Approximate values from a learned model for possibly hypothetical materials.

Q: What does ML-DFT-r2SCAN give for Cu₅Ti₄La in #123?
A: The single-crystal elastic constant C12 is 92 GPa.